Surrogate-model predictions.

compound; symmetry; system; theory; remark; (+1/0) level relative to the valence band maximum [eV]
Al4CaSrTe8; I-42d, #122; Al on the Te site; ML-r2SCAN with HSE06 band edges; further charges may be stable; 1.36
C3H3NOS2; P21/c, #14; O interstitial; ML-r2SCAN with HSE06 band edges; further charges may be stable; 0.37
SrGaPaO5; C2/c; La on Pa's site; ML-r2SCAN with HSE06 band edges; further charges may be stable; 0.78
Ca7SiN6; Pbcn; C on N's site; ML-r2SCAN with HSE06 band edges; further charges may be stable; 0.68
Hg2SrS3; P-3m1, #164; vacancy on the S sublattice; ML-DFT-HSE06; further charges may be stable; 1.12
HfBaSe3; Pbca, #61; substitutional I on the Se site; ML-r2SCAN with HSE06 band edges; further charges may be stable; 1.23
CaZrO3 (calcium zirconium oxide); Pnma, #62; substitutional Nb on the Zr site; ML-r2SCAN with HSE06 band edges; further charges may be stable; 4.45
MgCO3 (magnesium carbonate); R-3c, #167; substitutional In on the Mg site; ML-r2SCAN with HSE06 band edges; further charges may be stable; 5.36
Nb2Mg3O8; R-3m, #166; substitutional Ga on the Mg site; ML-DFT-HSE06; further charges may be stable; 4.87
AlNaSe2; Pmc21, #26; Se interstitial; ML-DFT-HSE06; further charges may be stable; 0.49
AgPS; Pnma, #62; substitutional F on the S site; ML-DD-RSH-CAM; further charges may be stable; 0.53
Al7InSb8; Cm, #8; Sb on the Al site; ML-r2SCAN with HSE06 band edges; further charges may be stable; 0.85